A fitted model's guesses for known or invented materials (not first-principles results).

## Bi₁₂ZrO₂₀ sillenite, Pb_Bi, growth conditions most conducive to defect formation
ML-r2SCAN with HSE06 band edges results
remark: further charges may be stable
formation energy (charge -1, Fermi level at VBM): 2.0 eV

## NaBaInTeO6 in P-6c2
ML-r2SCAN shifted to the HSE06 gap + SOC results
direct absorption edge (α = 1 μm⁻¹): 4.3 eV

## AuNiSb in F4̄3m, #216
ML-r²SCAN results
specific heat capacity at constant volume cV (T = 298 K): 0.19 J/(g K)

## Ca2Pt4Si3P in P-4m2
ML-r²SCAN results
universal anisotropy index A^U: 1.8

## U₂NF in I4₁/amd, #141
ML-r²SCAN results
average volume per atom: 16 Å³ per atom

## Tb₄AsPd₂NO₉ in P1, #1
ML-r²SCAN results
minimum lattice thermal conductivity κ_min: 1.0 W m-1 K-1

## TlZnGeAs₃ in Pm, #6
ML-r²SCAN results
second-order elastic constant C44: 32 GPa

## MnP₂O₇ in P2₁, #4, at a temperature of 300 K
ML-r2SCAN+U results
heat-capacity-weighted mean anharmonic linewidth relative to frequency (%): 1.3